| Crystal | Space group | System | Method | Remark | Result |
|---|---|---|---|---|---|
| interface between crystalline Au3Mo and a-HfO2 | - | - | ML-r2SCAN meta-GGA | a learned potential made the glass; this method failed a lab check | effective work function 4.70 eV |
| orthorhombic AgSrNbS4 | Imma | calculated at 300 K | ML-r2SCAN meta-GGA | - | isotopically pure lattice thermal conductivity 0.94 W/(m K) |